Q: What does ML-r2SCAN+rVV10 give for amorphous Hf34Al33Nb24Pb9 oxide (remark: a learned potential made the glass)?
A: The dens. is 6.36 g/cm³.

Q: What does ML-r2SCAN+rVV10 give for non-crystalline Ca-Si-O-N (cation ratio Ca:Si = 66:34, N/(N+O) = 0.47) (remark: a learned potential made the glass)?
A: The dens. is 2.96 g/cm³.

Q: What does ML-r2SCAN+rVV10 give for amorphous Sb72Zn28 oxide (remark: a learned potential made the glass)?
A: The dens. is 5.92 g/cm³.

Q: What does ML-r2SCAN+rVV10 give for non-crystalline AlTiZrSiO<sub>x</sub> (Al:Ti:Zr:Si = 66:16:12:6) (remark: a learned potential made the glass)?
A: The dens. is 3.60 g/cm³.

Q: What does ML-r2SCAN+rVV10 give for non-crystalline GaInHfO<sub>x</sub> (Ga:In:Hf = 43:40:17) (remark: a learned potential made the glass)?
A: The dens. is 6.72 g/cm³.

Q: What does ML-r2SCAN+rVV10 give for non-crystalline tantalum tellurium oxide (Te/(Ta+Te) = 0.12) (remark: a learned potential made the glass)?
A: The dens. is 7.24 g/cm³.

Q: What does ML-r2SCAN+rVV10 give for non-crystalline Ge–Te–S (24 at.% Ge, 40 at.% Te and 36 at.% S) (remark: a learned potential made the glass)?
A: The dens. is 4.22 g/cm³.

Task: estimate the ML-r2SCAN result for non-crystalline Zr–Si–B (55 at.% Zr, 15 at.% Si and 30 at.% B) (remark: a learned potential made the glass).
Answer: dens. 5.76 g/cm³

Task: estimate the ML-r2SCAN+rVV10 result for amorphous Te60Si40 oxide (remark: a learned potential made the glass).
Answer: dens. 4.45 g/cm³

Q: What does ML-r2SCAN+rVV10 give for non-crystalline TiMgLaO<sub>x</sub> (Ti:Mg:La = 55:26:19) (remark: a learned potential made the glass)?
A: The dens. is 4.39 g/cm³.

Task: estimate the ML-r2SCAN result for a-Au–Si–B (83 at.% Au, 9 at.% Si and 8 at.% B) (remark: a learned potential made the glass).
Answer: dens. 13.43 g/cm³

Q: What does ML-r2SCAN+rVV10 give for amorphous Si65Zr35 oxynitride with 32% N (remark: a learned potential made the glass)?
A: The dens. is 3.66 g/cm³.

Task: estimate the ML-r2SCAN+rVV10 result for non-crystalline Ge–Sb–Te–Se (34 at.% Ge, 13 at.% Sb, 38 at.% Te and 15 at.% Se) (remark: a learned potential made the glass).
Answer: dens. 5.43 g/cm³

Q: What does ML-r2SCAN+rVV10 give for non-crystalline TaHfO<sub>x</sub> (Ta:Hf = 61:39) (remark: a learned potential made the glass)?
A: The dens. is 8.28 g/cm³.

Q: What does ML-r2SCAN+rVV10 give for amorphous Sb14Se61S25 (remark: a learned potential made the glass)?
A: The dens. is 4.07 g/cm³.

Q: What does ML-r2SCAN+rVV10 give for amorphous Sb16Ga44Te40 (remark: a learned potential made the glass)?
A: The dens. is 5.55 g/cm³.

Q: What does ML-r2SCAN+rVV10 give for non-crystalline ZrLaGaTiO<sub>x</sub> (Zr:La:Ga:Ti = 48:25:15:12) (remark: a learned potential made the glass)?
A: The dens. is 5.49 g/cm³.

Task: estimate the ML-r2SCAN+rVV10 result for non-crystalline GeSiWO<sub>x</sub> (Ge:Si:W = 61:30:9) (remark: a learned potential made the glass).
Answer: dens. 3.46 g/cm³

Q: What does ML-r2SCAN+rVV10 give for non-crystalline Si–P–Se (13 at.% Si, 7 at.% P and 80 at.% Se) (remark: a learned potential made the glass)?
A: The dens. is 3.76 g/cm³.

Q: What does ML-r2SCAN+rVV10 give for non-crystalline AlHfMgO<sub>x</sub> (Al:Hf:Mg = 36:36:28) (remark: a learned potential made the glass)?
A: The dens. is 5.97 g/cm³.

Task: estimate the ML-r2SCAN+rVV10 result for non-crystalline BNaPGeO<sub>x</sub> (B:Na:P:Ge = 56:17:16:11) (remark: a learned potential made the glass).
Answer: dens. 2.43 g/cm³

Q: What does ML-r2SCAN+rVV10 give for non-crystalline hafnium zirconium titanium oxide (Hf<sub>0.58</sub>Zr<sub>0.24</sub>Ti<sub>0.18</sub>O<sub>2</sub>) (remark: a learned potential made the glass)?
A: The dens. is 7.62 g/cm³.

Q: What does ML-r2SCAN+rVV10 give for non-crystalline Sc–Te–Se (14 at.% Sc, 56 at.% Te and 30 at.% Se) (remark: a learned potential made the glass)?
A: The dens. is 5.16 g/cm³.

Q: What does ML-r2SCAN give for a-W–Mo (54 at.% W and 46 at.% Mo) (remark: a learned potential made the glass)?
A: The dens. is 14.83 g/cm³.

Q: What does ML-r2SCAN+rVV10 give for non-crystalline Ge–Si–Te (53 at.% Ge, 4 at.% Si and 43 at.% Te) (remark: a learned potential made the glass)?
A: The dens. is 5.35 g/cm³.

Task: estimate the ML-r2SCAN+rVV10 result for non-crystalline SiYZrO<sub>x</sub> (Si:Y:Zr = 74:18:8) (remark: a learned potential made the glass).
Answer: dens. 3.03 g/cm³

Task: estimate the ML-r2SCAN+rVV10 result for non-crystalline AlZnTaSnO<sub>x</sub> (Al:Zn:Ta:Sn = 42:37:11:10) (remark: a learned potential made the glass).
Answer: dens. 5.21 g/cm³

Q: What does ML-r2SCAN+rVV10 give for amorphous Hf62Mo38 oxide (remark: a learned potential made the glass)?
A: The dens. is 7.36 g/cm³.

Task: estimate the ML-r2SCAN+rVV10 result for non-crystalline Mg-B-Ca-O-N (cation ratio Mg:B:Ca = 59:26:15, N/(N+O) = 0.51) (remark: a learned potential made the glass).
Answer: dens. 2.67 g/cm³

Q: What does ML-r2SCAN+rVV10 give for non-crystalline zirconium silicon oxide (Zr<sub>0.54</sub>Si<sub>0.46</sub>O<sub>2</sub>) (remark: a learned potential made the glass)?
A: The dens. is 3.93 g/cm³.

Task: estimate the ML-r2SCAN+rVV10 result for non-crystalline Si-B-O-N (cation ratio Si:B = 58:42, N/(N+O) = 0.65) (remark: a learned potential made the glass).
Answer: dens. 2.51 g/cm³

Q: What does ML-r2SCAN+rVV10 give for non-crystalline TaLaO<sub>x</sub> (Ta:La = 65:35) (remark: a learned potential made the glass)?
A: The dens. is 7.37 g/cm³.